Machine-learning estimates, not calculations

Calculations on TiAlN2(001) [P4/mmm] [rock salt (100)] covered by Nb(110) [Im-3m] with ML-r²SCAN+rVV10 yield a work of separation of 3.18 J m-2.